# Approximate values from a learned model for materials that may not exist (not calculations)

crystal, symmetry, system, functional, energy cost of swapping two nearby atoms [eV]
GaP, "P63mc, no. 186", "P–Ga antisite pair, charge: 0", ML-r2SCAN+rVV10, 3.16
Cu2VHfGe4, "P4/mbm, no. 127", "Ge–Hf antisite pair, charge: 0", ML-r2SCAN meta-GGA, 2.61